monoclinic H6HgO16P4Zn2 [P21/c] | ML-DFT-HSE06 | estimated least direct gap: 5.1 eV
Cu(111) on an YB-ended aluminium diboride-type YB2(11−21) substrate | ML-r2SCAN+rVV10 (remark: this method failed a lab check) | contact angle: 52 degrees
hexagonal InNi2Y [P63/mmc] | ML-DFT-r2SCAN (remark: probably metallic, and in good metals electrons carry most of the heat) | minimum lattice thermal conductivity: 0.76 W/(m K)
monoclinic BCO2 [C2/c] | ML-r2SCAN+rVV10 | vibrational free energy (200 K): 128 meV/atom
FeTlHPO3 [C2] | ML-r2SCAN+rVV10 | cohesive energy with spin-orbit coupling: 4.4 eV/atom
hexagonal GeNb3Se6 [P63/mcm] | ML-DFT-r2SCAN | interband ε2 (0.5 eV): 4.0
tetragonal Ga2GeIrLa [P4/nmm] | ML-DFT-r2SCAN | density: 9 g/cm³
orthorhombic Cu2Mg4Sr(110) surface [Pmmn] | ML-DFT-r2SCAN | tensile surface stress averaged over directions: 0.4 N/m